Neural-network predictions

crystal & functional & interfacial energy [J m⁻²] \\
\hline
Mo on GaN(0001) & ML-r2SCAN & 1.62 \\
LaZn4 contact to 6H-SiC(000-1) & ML-r2SCAN & 1.70 \\
Ru2Si contact to aluminum nitride (000-1) & ML-r2SCAN & 2.33 \\
ErAu2 on GaAs(001) & ML-r2SCAN & 0.37 \\
Y5Ge3 contact to 4H-SiC(0001) & ML-r2SCAN & 1.56 \\
Hf2Au contact to silicon(111) & ML-r2SCAN & 0.33 \\
VSi2 on AlGaN2(10-10) & ML-r2SCAN & 2.07 \\
copper contact to aluminum antimonide (110) & ML-r2SCAN & 0.90 \\
Pt3Si contact to Ga2AsP(001) & ML-r2SCAN & 0.36 \\
Nb6C5 contact to 6H-SiC(0001) & ML-r2SCAN & 1.58 \\
Zr3In contact to AlGaN2(10-10) & ML-r2SCAN & -1.03 \\
NiGa contact to AlGaN2(10-10) & ML-r2SCAN & 1.62 \\
TaMoN contact to silicon(100), with Ga segregation & ML-r2SCAN & 0.68 \\
palladium contact to gallium arsenide (100) & ML-r2SCAN & -1.26 \\
Ti2Ga3 contact to cadmium telluride (001) & ML-r2SCAN & 0.79 \\
LaPt2 contact to AlGaN2(10-10) & ML-r2SCAN & 1.06 \\